ML estimates for real and hypothetical materials (not first-principles results)

compound	symmetry	system	theory	remark	transition level above valence band (+1/0) [eV]
Ba<sub>4</sub>Hf<sub>3</sub>O<sub>10</sub>	I4/mmm	I<sub>O</sub>	ML-r²SCAN with HSE06 band edges	further charges may be stable	4.8